Surrogate-model predictions

Crystal & Case & Functional & Binding energy, neutral complex from neutral partners [eV] \\
\hline
monoclinic HfO2 & Cd-on-Hf substitution directly beside substitutional Mo on the Hf site & surrogate HSE06 & 4.74 \\